Machine-learning estimates, not calculations

## Fm-3m Au(111) on P-421c Pd4Se(100)
estimated r²SCAN+rVV10 results
work of separation per unit area: 2.96 J/m2